Wherever a method is named below, the value is a machine-learned estimate of what it would give, not a calculation or measurement. Some random noise has been added.

Within ML-predicted r²SCAN+rVV10, the work of separation (relaxed separated slabs minus the joined interface, per unit area, with the impurity on its preferred side) for the Al (001)/β-gallia-type Ga2O3 (010) interface with 4.4 atoms/nm² of fluorine (remark: this method failed a lab check: a work of adhesion's change between two substrates) comes to 2.5 J m⁻².
As for a substitutional selenium atom sitting between the Y film and the SiGe (001) surface (remark: an idealized interface), the segregation energy per atom (most stable interface position minus a position inside the semiconductor) with ML-predicted r2SCAN comes out at about -3.2 eV.
Checked the ML-predicted HSE06 complex binding energy (positive means attraction) for neutral pair from neutral constituents for a pair made of a tin atom occupying a silicon lattice site and a manganese atom occupying a silicon lattice site in hafnon (hafnium(IV) silicate) and got 0.41 eV.
For YF3 (010) coated with In (101), with sulfur at a dose of 4.5e14 cm^-2 at the boundary (remark: this method failed a lab check: a work of adhesion's change between two substrates), the interfacial work of separation (both surfaces relaxed, impurity retained by the one that binds it more strongly) at the ML-predicted r²SCAN+rVV10 level of theory is 0.3 J m⁻².
If ML-predicted r2SCAN is used for the Sn (100)/SnO2 (101) boundary decorated with an amount of chromium equivalent to 0.58 ML (remark: not checked against measurements), the resulting work of separation (relaxed separated slabs minus the joined interface, per unit area, with the impurity on its preferred side) is about 0.5 J m⁻².
The value we adopt for the ML-predicted HSE06 attachment energy (one extra neutral interstitial joining a neutral cluster, positive if bound) of one tantalum atom in an interstitial position trapped by a dopant-vacancy complex of composition Zn4V in diamond cubic elemental silicon is about 1.7 eV.
According to ML-predicted r2SCAN, the relaxed work of adhesion for a film of Al (001) on B-terminated AlB2 (0001) with 3.2e14 oxygen atoms per square centimetre at the interface (remark: not checked against measurements) equals 2.4 J m⁻².
In the ML-predicted r²SCAN+rVV10 description of Au (001) on IrO2 (100) with 13.0 aluminum atoms per square nanometre trapped beneath the film (remark: this method has passed no lab check, and failed one on pairs that react), the work of separation is about 2.5 J m⁻².
If ML-predicted r2SCAN is used for gold at an interstitial site at the interface that Si (110) forms with Au (remark: an idealized interface), the resulting dopant segregation energy (best interface site relative to the semiconductor interior, negative if the interface is preferred) is about -2.37 eV.
For B on Si's site next to Ca on Si's site in diamond cubic Si (Fd-3m), ML-predicted HSE06 gives the binding energy of the complex for neutral pair from neutral constituents (positive means attraction) as 1.3 eV.
ML-predicted r²SCAN+rVV10 puts the film-substrate work of separation (including relaxation, with the impurity remaining on the surface where it is more stable) for the Pb (111)/Pb-terminated PbTiO3 (100) boundary decorated with 2.4 titanium atoms per square nanometre (remark: this method failed a lab check: a work of adhesion's change between two substrates) at about 0.5 J m⁻².
Result for a layer of TiN (001) on a substrate of ReB2 (11-20) with phosphorus at an areal density of 7.1 nm^-2 sandwiched between them (remark: not checked against measurements), ML-predicted r2SCAN level, relaxed separation work (lower of the values for leaving the impurity on the film or on the substrate): 0.4 J m⁻².
